| Compound | Symmetry | Case | Theory | Remark | Result |
|---|---|---|---|---|---|
| Li2GaAlO4 | #31 | - | ML-r2SCAN meta-GGA | - | predicted E_gap 4.75 eV |
| Sr2VWO6 | #47 | - | ML-r2SCAN+U | - | predicted E_gap 0.34 eV |
| SrCa5Cd2O8 | #65 | neutral Sr vacancy defect (Vac_Sr), μ_Sr at the Sr-rich limit | ML-r2SCAN meta-GGA | - | E_form 8.01 eV |
| PbZr0.5Ti0.5O3/CaHfO3 on SrHfO3(001) | - | - | an ML model of a dielectric-dependent hybrid+SOC | this method failed a lab check | CBO (second layer relative to the first layer) 2.25 eV |